Surrogate-model predictions

[surrogate r2SCAN+rVV10] P4/mmm CuAu(110) on P4mm BaTiO3(110) (remark: this method failed a lab check: work of separation): W_sep = 1 J/m2
[surrogate r2SCAN+rVV10] trigonal Sm2O2Se(01-11) deposited on orthorhombic LaScO3(100): W_sep = 1.2 J/m2
[surrogate r2SCAN+rVV10] interface between Fe(110) and ZrO2(111) (baddeleyite structure) (remark: this method failed a lab check: a work of adhesion's change between two substrates): W_sep = 1.51 J/m2
[surrogate r2SCAN+rVV10] tetragonal Ba2ZrO4(001) deposited on tetragonal MgSiAs2(001): W_sep = 1.01 J/m2
[surrogate r2SCAN+rVV10] Fm-3m BaF2(110) on P4/nmm AcOCl(001): W_sep = 0.57 J/m2
[surrogate r2SCAN+rVV10] hexagonal C(0001) deposited on tetragonal Ca3BN3(110) (remark: this method failed a lab check: work of separation): W_sep = 0.36 J/m2
[surrogate r2SCAN+rVV10] Fddd TiGe2(001) on R-3c GaF3(0001) (remark: this method failed a lab check: work of separation): W_sep = 1.62 J/m2
[surrogate r2SCAN+rVV10] tetragonal HfO2(100) deposited on rhombohedral GeTe(11-20): W_sep = 0.61 J/m2